Predictions of a model fitted to DFT for known or invented materials (not calculations):

* monoclinic As$_{10}$HgSi$_5$Zn$_4$ in C2: ML-r2SCAN meta-GGA formation energy from the elements -0.23 eV atom⁻¹